Please note that all values here are machine-learned estimates of the indicated method's results, not actual calculations or measurements. Some random noise has been added.

Method: ML-predicted r2SCAN+rVV10; property: work of separation (relaxed separated slabs minus the joined interface, per unit area, with the impurity on its preferred side); structure: the Pb(111)/MgO(110) junction incorporating 8.7 O atoms per square nanometre (remark: this method failed a lab check: a work of adhesion's change between two substrates); value: 0.9 J m-2.
Using ML-predicted r2SCAN+rVV10, we find that the work of separation for the W(110)/MoN(10-11) interface with 1.3e15 atoms/cm² of C (remark: this method has passed no lab check, and failed one on pairs that react) is about 3.0 J m-2.
The binding energy for neutral defects (> 0 is attractive) obtained with ML-predicted HSE06 for an interstitial C atom paired with a Sb atom occupying a Si lattice site in alpha-quartz SiO₂ (No. 154) is about 3.8 eV.
Next is an extra Zr atom on the monolayer adjacent to Si substituting for Mo in ML MoTe2, where ML-predicted HSE06 puts the neutral complex binding energy at 3.22 eV.
In the ML-predicted r2SCAN description of one Sc atom in an interstitial position at the Ti/SiGe(001) interface (remark: an idealized interface), the segregation energy (energy change on moving the dopant from inside the semiconductor to its most stable interface site) is -2.44 eV.
Going by ML-predicted r2SCAN, the segregation energy (final minus initial energy as the dopant leaves the semiconductor interior for the best interface site) for WC on Si(111) with a single Ta interstitial at the interface (remark: an idealized interface) should be about -3.4 eV.
